# Machine-learning estimates for known or invented materials (not first-principles results)

Mg<sub>4</sub>HgGe<sub>3</sub>Te<sub>8</sub> in Cm, Co substitutional on Mg
functional: ML-DFT-HSE06
remark: further charges may be stable
transition level below conduction band (0/-1): 0.45 eV

Ag<sub>2</sub>CdSnSe<sub>2</sub>S<sub>2</sub> in Fmm2, N substitutional on Se
functional: ML-DD-RSH-CAM
remark: further charges may be stable
transition level below conduction band (0/-1): 0.53 eV

Cu2MgSnSe4 in I-4, I on Se's site
functional: ML-DD-RSH-CAM
remark: further charges may be stable
transition level below conduction band (0/-1): 0.11 eV

Hf<sub>2</sub>N<sub>2</sub>Se in P6<sub>3</sub>/mmc, Tb substitutional on Hf
functional: ML-r²SCAN with HSE06 band edges
remark: further charges may be stable; 4f levels left out
transition level below conduction band (0/-1): 1.46 eV

CaAl2Si2O8 in P-1, Te on O's site
functional: ML-r²SCAN with HSE06 band edges
remark: further charges may be stable
transition level below conduction band (0/-1): 1.00 eV

CsAsF<sub>6</sub> in R-3m, vacancy on the F sublattice
functional: ML-DFT-HSE06
remark: further charges may be stable
transition level below conduction band (0/-1): 2.63 eV

Lu<sub>2</sub>SiO<sub>5</sub> in C2/c, Zr substitutional on Lu
functional: ML-DFT-HSE06
remark: further charges may be stable
transition level below conduction band (0/-1): 0.10 eV

MgSeO<sub>4</sub> in Cmcm, Cu substitutional on Mg
functional: ML-r²SCAN with HSE06 band edges
remark: further charges may be stable
transition level below conduction band (0/-1): 1.37 eV

MgCuScGaTe<sub>4</sub> in I-4, N substitutional on Te
functional: ML-DFT-HSE06
remark: further charges may be stable
transition level below conduction band (0/-1): 0.95 eV

ordered AgGaSe<sub>0.5</sub>S<sub>1.5</sub> in C2, Pd substitutional on Ga
functional: ML-DD-RSH-CAM
remark: further charges may be stable
transition level below conduction band (0/-1): 1.37 eV

Sr3B2P4 in C2/c, P vacancy
functional: ML-DFT-HSE06
remark: further charges may be stable
transition level below conduction band (0/-1): 0.06 eV

SrGe<sub>2</sub>P<sub>2</sub> in P4<sub>2</sub>mc, Si substitutional on P
functional: ML-r²SCAN with HSE06 band edges
remark: further charges may be stable
transition level below conduction band (0/-1): 0.78 eV

kesterite AgCuZnSnSe<sub>4</sub>, N substitutional on Se
functional: ML-DFT-HSE06
remark: further charges may be stable
transition level below conduction band (0/-1): 0.64 eV

Ca<sub>5</sub>Zn<sub>2</sub>Sb<sub>6</sub> in Pbam, Ni substitutional on Sb
functional: ML-r²SCAN+rVV10 with HSE06 band edges
remark: further charges may be stable
transition level below conduction band (0/-1): 0.36 eV

RbNaTe in Cmme, Sb on Te's site
functional: ML-r²SCAN+rVV10 with HSE06 band edges
remark: further charges may be stable
transition level below conduction band (0/-1): 1.39 eV

BaMoTeO<sub>5</sub>F<sub>2</sub> in P2<sub>1</sub>/c, O antisite on the F site
functional: ML-DD-RSH-CAM
remark: further charges may be stable
transition level below conduction band (0/-1): 3.20 eV

Ca7Mn2Al2SiN10 in C2, N vacancy
functional: ML-DFT-HSE06
remark: further charges may be stable
transition level below conduction band (0/-1): 0.16 eV

ZnMg3S4 in P-43m, Sr on Zn's site
functional: ML-r²SCAN with HSE06 band edges
remark: further charges may be stable
transition level below conduction band (0/-1): 0.01 eV

ordered AgGa<sub>0.5</sub>In<sub>0.5</sub>S<sub>2</sub> in I-4, S antisite on the Ga site
functional: ML-r²SCAN with HSE06 band edges
remark: further charges may be stable
transition level below conduction band (0/-1): 0.89 eV

Na<sub>2</sub>LiAlAs<sub>2</sub> in Cmce, native As interstitial
functional: ML-r²SCAN+rVV10 with HSE06 band edges
remark: further charges may be stable
transition level below conduction band (0/-1): 1.05 eV

ordered GaSb<sub>0.5</sub>P<sub>0.5</sub> in I-42d, C substitutional on Sb
functional: ML-DFT-HSE06
remark: further charges may be stable
transition level below conduction band (0/-1): 1.56 eV

Ga<sub>2</sub>TeS<sub>2</sub> in I4<sub>1</sub>md, Mg substitutional on Ga
functional: ML-DFT-HSE06
remark: further charges may be stable
transition level below conduction band (0/-1): 2.48 eV

BaMg<sub>2</sub>(CO<sub>3</sub>)<sub>2</sub>F<sub>2</sub> in Cmcm, O antisite on the F site
functional: ML-r²SCAN with HSE06 band edges
remark: further charges may be stable
transition level below conduction band (0/-1): 4.36 eV

Ba<sub>2</sub>Y<sub>3</sub>Si<sub>2</sub>O<sub>9</sub>(BO<sub>3</sub>) in P6<sub>3</sub>/mmc, N substitutional on O
functional: ML-DFT-HSE06
remark: further charges may be stable
transition level below conduction band (0/-1): 3.72 eV